Estimates, from a fitted model

For each compound: ML-estimated atomic volume [Å³ per atom]; ML-estimated melting temperature [K]
Li₂₃Mg₆ is 21.6, 496
Zn₃CrN₃ is 11.28, 1620
Mn₂As₉S₉I₂N₃ is 24.3, 708
NaMn3Re4O12 is 11.02, 1593
Fe₄PdS₈ is 17.72, 1165
Zr2CeNiH7 is 9.76, 1277
Zr₃BP₃O₁₂ is 13.01, 1607
V₂P₀.₁₉S₀.₈₁C is 11.56, 2127
Ca5Pb3 is 31.9, 1357
Ca4P5Rh5 is 17.46, 1654
Ca₂YRuO₆ is 12.65, 2123
NaBaScGe₂O₇ is 14.35, 1648
CeSeBr is 28.6, 1574
Ta₄NiC₆H₄O₂ is 9.92, 1492
CsCoC4O4 is 19.93, 865
C₅La₅NaO₅S₂ is 17.28, 1600